# Learned estimates of DFT results

[ML-DFT (r2SCAN)] La2IrCu (Cmmm): unscreened plasma frequency = 4.0 eV
[ML-r2SCAN+rVV10] Ta2Se contact to 1L-GaSe: unrelaxed interfacial cleavage energy = 0.3 J/m2
[ML-DFT (r2SCAN)] ZrNiAgMo3 (Imm2): predicted bandgap = 0.0 eV
[ML-DFT (r2SCAN)] La2PO2N (I-4, no. 82): modulus of rigidity (G) = 41 GPa
[ML-DFT (r2SCAN)] interface between crystalline Mo3PtC4 and amorphous Al2O3, with 2 interfacial O atoms per nm² (remark: a learned potential made the glass; this method failed a lab check): eWF = 4.5 eV
[ML-DFT (r2SCAN)] LiCu2PS4 (I-42m): modulus of rigidity (G) = 29 GPa
[ML-RPBE] Ge4Pd5Bi4(112) (P-4m2, no. 115): chlorine adsorption energy calculated with the RPBE functional = -0.6 eV
[ML-DFT (r2SCAN)] La2Mg5Si3 (P4mm, no. 99): predicted bandgap = 0.0 eV
[ML-DFT (r2SCAN)] Ag2ScAsO4 (P21/m, no. 11): predicted bandgap = 1.1 eV
[ML-DFT (r2SCAN)] ScZn4NiPt4 (Cmmm, no. 65): modulus of rigidity (G) = 64 GPa
[ML-r2SCAN+U] BaCd2V2O8 (I41/acd, no. 142): modulus of rigidity (G) = 36 GPa
[ML-r2SCAN+U and HSE06] GaO(PO4) (Pnma): optical permittivity ε_opt = 2.6